Calculated results with some random noise added

| compound | system | method | transition level above valence band (+1/0) [eV] |
|---|---|---|---|
| monoclinic HfO2 | Ta_Hf substitutional defect and the Si-on-Hf substitution on neighbouring sites | approximate HSE06 | 4.4 |